compound, symmetry, system, theory, remark, result
Ta(110) on YVO4(100) (zircon structure), -, -, ML-r2SCAN+rVV10, this method failed a lab check, W_sep 1.85 J/m^2
Bi₂S₂BrCl, No. 25, -, ML-r2SCAN+rVV10, -, valence-band hole effective mass 0.81 m_0
mercury copper uranium sulfide (Hg₂CuUS₅), No. 36, -, ML-DFT (r2SCAN), -, estimated energy gap 0.32 eV
scandium niobium boride (Sc₂NbB₅), No. 51, (100) surface, ML-DFT (r2SCAN), -, surface energy per unit area 2.89 J/m^2
yttrium bismuth gallium oxide (Y₂BiGaO₇), No. 2, -, ML-DFT (r2SCAN), -, formation energy from the elements -2.59 eV atom⁻¹
SeHfNS, No. 160, -, ML-DFT (r2SCAN), -, formation energy from the elements -1.21 eV atom⁻¹
magnesium copper arsenide (MgCu₂As₂), No. 139, (001) surface, ML-DFT (r2SCAN), -, surface energy per unit area 0.40 J/m^2
La3Rh2IrSn3, P-62m, -, ML-DFT (r2SCAN), -, Drude plasma energy ħΩ_p 2.94 eV
Tl₄Hg₈Te₇S₃, No. 122, -, ML-DFT (r2SCAN), -, ε∞ 12.1
amorphous Si₀.₆₃Al₀.₂₆Zr₀.₁₁O₁.₃₈₃N₀.₃₂₄, -, -, ML-r2SCAN+rVV10, a learned potential made the glass, elastic modulus (E) 112 GPa
a-SiO₂/a-HfO₂ (oxide layer: 75% Ce + 25% Ti), -, -, ML-DFT (r2SCAN), a learned potential made the glass; this method failed a lab check; the HfO2 is largely crystalline, Vth shift -0.449 V
yttrium magnesium oxide (Y₂Mg₂O₅), No. 12, -, ML-DFT (r2SCAN), -, formation energy from the elements -3.35 eV atom⁻¹
amorphous (SiO₂)₀.₈₆(TiO₂)₀.₁₄, -, -, ML-DFT (r2SCAN), a learned potential made the glass, estimated bandgap energy with band tails included 3.97 eV
Hg₂Cd₂TeSe₃, No. 5, (100) surface, ML-DFT (r2SCAN), -, surface energy per unit area 0.23 J/m^2
calcium rhodium phosphide (CaRh₃P₂), No. 12, (201) surface, ML-DFT-PBEsol, -, work function φ 3.02 eV
amorphous Sn₁₁Ge₁₉As₂₂Se₄₈, -, -, ML-r2SCAN+rVV10, a learned potential made the glass, elastic modulus (E) 23.2 GPa
MgNp₂Te₂Se₂, No. 166, (0001) surface, ML-r2SCAN+rVV10, -, valence band maximum below the vacuum level 5.25 eV
V-Cu compound V₂Cu₃, No. 71, -, ML-r2SCAN+rVV10, -, bulk modulus B0 157 GPa
chromium trioxide (CrO₃), No. 2, -, ML-DFT (r2SCAN), -, valence-band hole effective mass 7.1 m_0
interface of Si₀.₇₈₁₂₅Ge₀.₂₁₈₇₅ with In₀.₂₅Al₀.₃₁₂₅Ga₀.₄₃₇₅As on ZnSe(110), -, -, ML-HSE06+SOC, this method failed a lab check, conduction band offset of In₀.₂₅Al₀.₃₁₂₅Ga₀.₄₃₇₅As with respect to Si₀.₇₈₁₂₅Ge₀.₂₁₈₇₅ 0.37 eV
LiMgN, P21/c, "Mg vacancy, in the growth that favours it most", ML-r2SCAN with HSE06 band edges, further charges may be stable, midgap formation energy 3.19 eV
gallium tin oxide (Ga₄SnO₈), No. 2, "Ga–Sn antisite pair, charge: 0", ML-DFT (r2SCAN), -, total energy change on exchanging the positions of two nearby atoms 0.37 eV
Mg3Al2Si3O12, Ia-3d, Gd on Mg's site, ML-hybrid DFT (HSE06), further charges may be stable; 4f levels left out, (+1/0) charge transition level above the VBM 6.52 eV
amorphous (ZnO)₀.₅₁(SiO₂)₀.₂₄(ZrO₂)₀.₁₃(SnO₂)₀.₁₂, -, -, ML-DFT (r2SCAN), a learned potential made the glass, static relative permittivity 12.0